Calculated results with some random noise added

With approximate hybrid DFT (HSE06), we obtain for a N–N defect pair (N_O–N_O) in cuprite (copper(I) oxide) an Eb (positive if bound) for (N_O–N_O)⁻¹ formed from N_O⁻¹ + N_O⁰ of 0.47 eV. With approximate hybrid DFT (HSE06), we obtain for a vacancy–vacancy defect pair (V_O–V_O) in monoclinic gallium(III) oxide (remark: v_O–v_O(+4) has rearranged away from the named sites) a (+2/+4) thermodynamic transition level below the conduction band edge of 2.04 eV. With approximate hybrid DFT (HSE06), we obtain for Be on B's site next to interstitial H in h-BN (P63/mmc) an Eb (positive if bound) for neutral pair from neutral constituents of 4.63 eV. Calculations on O on S's site next to Re on W's site in 2H-WS2 (P63/mmc) with approximate hybrid DFT (HSE06) yield a (0/+1) thermodynamic transition level above the valence band edge of 1.02 eV. Calculations on a vacancy–vacancy defect pair (V_O–V_O) in corundum (aluminum oxide) with approximate hybrid DFT (HSE06) (remark: v_O–v_O(-4) may not be converged; the host may rearrange around v_O–v_O(-4)) yield an Eb (positive if bound) for (V_O–V_O)⁻⁴ formed from V_O⁻² + V_O⁻² of 1.25 eV. Calculations on Al on Y's site next to Hf on Y's site in cubic Y2O3 (Ia-3) with approximate hybrid DFT (HSE06) yield a (0/+1) thermodynamic transition level above the valence band edge of 5.22 eV. With approximate hybrid DFT (HSE06), we obtain for a Mg–Ga defect pair (Mg_Hf–Ga_Hf) in HZO (No. 7) (an ordered alloy) (remark: the host may rearrange around Ga_Hf–Mg_Hf(0); the host may rearrange around Mg_Hf(0)) an Eb (positive if bound) for (Ga_Hf–Mg_Hf)⁰ formed from Ga_Hf⁰ + Mg_Hf⁰ of 1.2 eV. With approximate hybrid DFT (HSE06), we obtain for C on Si's site next to interstitial Co in diamond cubic Si (Fd-3m) an Eb (positive if bound) for (C_Si–Co_i)⁰ formed from C_Si⁰ + Co_i⁰ of 0.3 eV. With approximate hybrid DFT (HSE06), we obtain for a vacancy–Zn defect pair (V_Ga–Zn_Ga) in zinc-blende gallium(III) arsenide (No. 216) (remark: Zn_Ga–v_Ga(0) can rearrange into a lower defect; the host may rearrange around Zn_Ga–v_Ga(0); the host may rearrange around Zn_Ga–v_Ga(-1); Zn_Ga–v_Ga can rearrange into a lower defect) a (−1/0) thermodynamic transition level above the valence band edge of 0.63 eV. Calculations on an In–Ca defect pair (In_Ga–Ca_Ga) in wurtzite gallium(III) nitride (No. 186) with approximate hybrid DFT (HSE06) yield an Eb (positive if bound) for neutral pair from neutral constituents of -0.34 eV. With approximate hybrid DFT (HSE06), we obtain for interstitial Na (Na_i) diffusion in polar orthorhombic hafnia (No. 29) (+1 charge state) (remark: 2 of the search's elastic bands or relaxations gave no result, which could hide a lower path) a migration energy along [0 0 1] of 2.01 eV. Calculations on diffusion of O-site Cl via O vacancies in tetragonal STO (No. 140) (+3 charge state) with approximate DFT (r2SCAN) (remark: The guest and the vacancy have formal charges of one sign, so they may repel, and be kept together only by the definition) yield a migration barrier for 3D diffusion of 1.02 eV. With approximate DFT (r2SCAN), we obtain for Sb migration by the interstitial mechanism in SnO2 (P42/mnm) (rutile, charge +3) a migration energy along [1 -1 0] of 1.71 eV. With approximate hybrid DFT (HSE06), we obtain for a vacancy–vacancy defect pair (V_Sn–V_O) in tetragonal stannous oxide an Eb (positive if bound) for p-type limit, EF = Ev of 1.55 eV. With approximate DFT (r2SCAN), we obtain for interstitial Cl (Cl_i) diffusion in orthorhombic disilicon dinitride oxide (No. 36) (-1 charge state) a migration energy along [0 0 1] of 0.72 eV. Calculations on P on C's site next to interstitial C in 4H-SiC (P63mc) with approximate hybrid DFT (HSE06) (remark: P_C–C_i(+3) has rearranged away from the named sites) yield a (+2/+3) thermodynamic transition level above the valence band edge of 0.79 eV. With approximate hybrid DFT (HSE06), we obtain for N migration by the vacancy mechanism in GeO2 (P3121) (α-quartz, on O's site, paired with a vacancy of O, charge +1) (remark: r2SCAN's barrier changed by -0.34 eV from the smaller supercell to the larger, so it may not be converged in the cell's size; In r2SCAN a form with the empty site further from the guest, or the host further rearranged, lies up to 1.4 eV below the lowest compact form; The r2SCAN search in 243 sites also met a path whose top is at only about 2.0 eV) a migration barrier for 3D diffusion of 2.67 eV. With approximate hybrid DFT (HSE06), we obtain for diffusion of O-site C via O vacancies in rock-salt magnesia (No. 225) (neutral, unpaired electrons: 2) (remark: If the spin changes on the way, to 0 unpaired electrons, the barrier in r2SCAN could be as low as 3.45 eV; If the spin changes on the way, to 0 unpaired electrons, the barrier in HSE06 could be as low as 3.22 eV) a migration barrier for 3D diffusion of 3.6 eV. Calculations on a N–Al defect pair (N_O–Al_Ga) in IGZO (No. 10) (an ordered alloy) with approximate hybrid DFT (HSE06) yield an Eb (positive if bound) for neutral pair from neutral constituents of -0.38 eV. Calculations on a Sn–Sn defect pair (Sn_Si–Sn_Si) in alpha-quartz silicon dioxide with approximate hybrid DFT (HSE06) yield an Eb (positive if bound) for (Sn_Si–Sn_Si)⁻¹ formed from Sn_Si⁻¹ + Sn_Si⁰ of -0.09 eV. With approximate hybrid DFT (HSE06), we obtain for a Te–N defect pair (Te_P–N_P) in zinc-blende gallium(III) phosphide an Eb (positive if bound) for (N_P–Te_P)⁺¹ formed from N_P⁰ + Te_P⁺¹ of 0.36 eV. With approximate hybrid DFT (HSE06), we obtain for a Sr–Ge defect pair (Sr_Zr–Ge_Zr) in monoclinic zirconium dioxide an Eb (positive if bound) for EF = Ev + Eg/2 of 0.52 eV. With approximate hybrid DFT (HSE06), we obtain for a vacancy–Be defect pair (V_Al–Be_Al) in wurtzite aluminum nitride (remark: Be_Al–v_Al can rearrange into a lower defect; v_Al can rearrange into a lower defect) an Eb (positive if bound) for (Be_Al–V_Al)⁻³ formed from Be_Al⁻¹ + V_Al⁻² of -0.41 eV. With approximate hybrid DFT (HSE06), we obtain for P on Si's site next to Si on N's site in β-Si3N4 (P63/m) (remark: P_Si–Si_N(0) can rearrange into a lower defect; P_Si–Si_N(-1) can rearrange into a lower defect; P_Si–Si_N can rearrange into a lower defect) a (−1/0) thermodynamic transition level above the valence band edge of 2.48 eV.